Estimates for ideal, clean interfaces

| Formula | Theory | Work of separation [J m-2] |
|---|---|---|
| P6_3/mmc TlInS2(10-12)/I4/mmm Sr3Ti2O7(001) stack | ML-predicted r2SCAN+rVV10 | 0.51 |
| Im-3m Na(100) on P41212 Ti5Si4(001) | ML-predicted r2SCAN+rVV10 | 1.23 |